Estimates for ideal, clean interfaces

compound  method  remark  interfacial work of separation [J/m2]
Pd16S7(110)/Ta3B2(110) junction  estimated r2SCAN+rVV10  -  4.31
Ti3AlN(110)/Pt(111) junction  estimated r2SCAN+rVV10  -  5.94
hexagonal C(0001)/ThNi2(0001) junction  estimated r2SCAN+rVV10  -  0.68
Cmce CoGe2(110) on Fd-3m Ge(110)  estimated r2SCAN+rVV10  this method failed a lab check: work of separation  2.14
ThN(110)/V3B4(001) junction  estimated r2SCAN+rVV10  -  2.93
P63/mmc Ru(10-10) on I41/amd Mo2N(100)  estimated r2SCAN+rVV10  -  4.5
TaRu(101)/Cr3Si(110) junction  estimated r2SCAN+rVV10  -  5.53
TiAl3(112)/K3OI(100) junction  estimated r2SCAN+rVV10  this method failed a lab check: work of separation  1.86
YB2(11-20)/CuGaSe2(110) junction  estimated r2SCAN+rVV10  this method failed a lab check: work of separation  2.05
NiSb2(101)/Pt3Si(110) junction  estimated r2SCAN+rVV10  -  2.04
Li(110) on ZrO2(111) (baddeleyite structure)  estimated r2SCAN+rVV10  this method failed a lab check: a work of adhesion's change between two substrates  1.18
TaN(10-11) [P-62m]/MnSb(10-11) junction  estimated r2SCAN+rVV10  -  2.14
B13C2(01-12)/MoN(11-20) junction  estimated r2SCAN+rVV10  -  4.89
Zr5Te4(100)/La2Hf2O7(110) junction  estimated r2SCAN+rVV10  this method failed a lab check: work of separation  1.1
TmIn3(110)/HfMo2(111) junction  estimated r2SCAN+rVV10  -  3.49
Sc3InN(100)/NdSb(100) junction  estimated r2SCAN+rVV10  -  2.05